Compound; Space group; Case; Method; Remark; Result
Ta3LaO9; No. 1; -; ML-r²SCAN; -; G-modulus 84 GPa
Yb4Co3Si2Os16W; C2/c; -; ML-r²SCAN; -; predicted Eg 0.00 eV
Sb(0001) on SrMoO4(112) (scheelite structure); -; -; ML-r2SCAN+rVV10 with HSE06 band edges; -; electron Schottky barrier 1.27 eV
Sc6C3P; No. 11; (11-1) slab; an ML model of the study of adsorption in HSE06+D4 (starting from r2SCAN's structures); -; energy change on fluorine adsorption using the HSE06 hybrid functional with Grimme's D4 dispersion -3.58 eV
GaB4P5; No. 82; H(i); an ML model of the study of a defect (r2SCAN+rVV10, against HSE06's band edges); further charges may be stable; mid-gap defect formation energy in the most favourable chemical-potential limit 2.71 eV
Ti4SiC3; No. 166; -; ML-r²SCAN; -; compression modulus 206 GPa
Ti5Si6Ir5S2; P63/mcm; (11-22) surface; an ML model of the study of adsorption in HSE06+D4 (starting from r2SCAN's structures); -; energy change on hydrogen adsorption using the HSE06 hybrid functional with Grimme's D4 dispersion -0.83 eV
interface of β-Ga1.5Al0.5O3 with β-Ga0.75Al1.25O3, coherently strained to (001)-oriented β-In0.25Ga1.75O3; -; -; an ML model of a dielectric-dependent hybrid + spin-orbit coupling; this method failed a lab check; valence band offset Ev(β-Al0.5Ga1.5O3) − Ev(β-Al1.25Ga0.75O3) 0.23 eV
PdMg13La; No. 47; -; ML-r²SCAN; -; plasma frequency 3.74 eV
InZnAgSe3; No. 8; B(i); an ML model of the study of a defect (r2SCAN+rVV10, against HSE06's band edges); further charges may be stable; mid-gap defect formation energy in the most favourable chemical-potential limit 3.24 eV
LaGaPO; R-3m; (01-12) surface, from the bulk band edges; ML-HSE; -; ionisation energy 4.03 eV
PtCa2Ra; No. 63; -; ML-PBEsol + spin-orbit coupling; -; resistivity ρ at 300 K 49 uOhm cm
ordered Ba0.5Sr0.5La; No. 99; -; ML-GGA-PBEsol; -; resistivity ρ at 300 K 101 uOhm cm
Al13Cr2; P-1; (2-10) surface; ML-r²SCAN; -; work function φ 4.19 eV
Al5P3Se3; No. 25; interchange of one P atom and one Se atom, charge: 0; ML-r²SCAN; -; close anti-site pair energy 1.04 eV
AgCuAl2Te4; I-42m; -; ML-r²SCAN; -; optical dielectric constant calculated with r2SCAN 8.3
Sr3Ag2Ge4; C2/m; -; ML-r²SCAN; -; predicted Eg 0.00 eV
orthorhombic FeAl6 (001)/TiO2 (101) [P42/mnm] interface; -; -; ML-r2SCAN+rVV10 with HSE06 band edges; this method failed a lab check; electron Schottky barrier 0.40 eV
Pt3Sn(111) on SrF2(111) (fluorite structure); -; -; ML-r2SCAN+rVV10 with HSE06 band edges; -; electron Schottky barrier 4.11 eV
Ba2Au7Pb12; P-3; (0001) surface; ML-r²SCAN; -; DFT-r2SCAN COOH adsorption energy -0.71 eV
tetragonal Ba3In2O6 (001)/tetragonal MgTa2O6 (100) heterointerface; -; -; ML-r2SCAN+rVV10 with HSE06 band edges; -; valence band offset Ev(Ba3In2O6) − Ev(MgTa2O6) 1.30 eV
iridium containing dissolved boron at 550 kelvin; -; -; ML-r²SCAN; -; grain-boundary segregation free energy ΔG_seg -1.68 eV
a-In2O3-Ga2O3-SnO2 (36.1 mol% SnO2 and 23.8 mol% Ga2O3, balance In2O3); -; -; ML-r2SCAN+rVV10; a learned potential made the glass; mass density 6.42 g cm⁻³
YbNi2B2C (ytterbium nickel borocarbide); No. 139; (001) slab; ML-r²SCAN; -; work function φ 3.34 eV